Properties predicted by machine learning for real and hypothetical materials

## CaAg [P4/mmm], (101) surface
ML-RPBE results
adsorption energy of H by RPBE: -0.3 eV